amorphous Se0.66Sb0.21As0.13; ML-HSE06 hybrid DFT (remark: a learned potential made the glass); estimated gap without tail states: 1.70 eV
amorphous magnesium gallium lanthanum oxynitride (Mg0.54Ga0.4La0.06O1.054N0.117); ML-r2SCAN meta-GGA (remark: a learned potential made the glass); estimated gap with tail states: 2.81 eV
amorphous Si0.83Y0.09Al0.08O1.92; ML-HSE06 hybrid DFT (remark: a learned potential made the glass); estimated gap with tail states: 6.07 eV
amorphous As17Ge22S12Se45Te4; ML-r2SCAN+D3 (remark: a learned potential made the glass); estimated gap without tail states: 1.66 eV
amorphous S81Al19 oxynitride with 24% N; ML-HSE06 hybrid DFT (remark: a learned potential made the glass); estimated gap with tail states: 4.37 eV
amorphous Si0.95Y0.05O1.98; ML-HSE06 hybrid DFT (remark: a learned potential made the glass); estimated gap with tail states: 6.26 eV
amorphous silicon magnesium oxynitride (Si0.55Mg0.45O0.857N0.462); ML-r2SCAN meta-GGA (remark: a learned potential made the glass); estimated gap with tail states: 3.25 eV
amorphous silicon tantalum scandium oxynitride (Si0.61Ta0.27Sc0.12O1.263N0.541); ML-r2SCAN meta-GGA (remark: a learned potential made the glass); estimated gap with tail states: 2.69 eV
amorphous silicon magnesium oxynitride (Si0.92Mg0.08O1.698N0.148); ML-r2SCAN meta-GGA (remark: a learned potential made the glass); estimated gap with tail states: 4.22 eV
amorphous S0.77Ga0.23; ML-HSE06 hybrid DFT (remark: a learned potential made the glass); estimated gap without tail states: 2.37 eV
amorphous Te0.41Ga0.22Si0.19Se0.18; ML-HSE06 hybrid DFT (remark: a learned potential made the glass); estimated gap without tail states: 1.96 eV
amorphous Te0.41Se0.4As0.19; ML-r2SCAN+D3 (remark: a learned potential made the glass); estimated gap without tail states: 1.16 eV